# ML estimates (not simulated directly)

ScMo2B4 (space group Immm) by ML-r²SCAN -> formation energy -0.69 eV/atom
LiMnP2O7 (space group P2_1) by ML-r2SCAN+U -> formation energy -2.44 eV/atom
Ce3Ag2Sn9Pd4 (space group Cm) by ML-r²SCAN -> formation energy -0.54 eV/atom
Ti3Mn2CuMo3Ir3 (space group Pm) by ML-r²SCAN -> formation energy -0.40 eV/atom
Ga13Sb8P5 (space group I-4) by ML-r²SCAN -> formation energy -0.29 eV/atom
Cu2Pd8GaRh2Se20Cl3 (space group P-3m1) by ML-r2SCAN+rVV10 -> formation energy -0.44 eV/atom
Cs4SnCl6 (space group R-3c) by ML-r2SCAN+rVV10 -> formation energy -2.06 eV/atom
ScAg2Sn (space group Fm-3m) by ML-r²SCAN -> formation energy -0.30 eV/atom
Ta8SbSe (space group P4mm) by ML-r²SCAN -> formation energy -0.18 eV/atom
Sr2CoTeO6 (space group P2_1) by ML-HSE -> formation energy -2.01 eV/atom
CrPtAl (space group Cmcm) by ML-r2SCAN+rVV10 -> formation energy -0.66 eV/atom
TiNi2Rh (space group I4/mmm) by ML-r2SCAN+rVV10 -> formation energy -0.51 eV/atom